According to ML-r2SCAN, Sr3Ca18Mg3Zn8Au2 in P1 has an absorption cross section per unit volume of a small sphere in water from 400 to 700 nm of 47 μm²/μm³.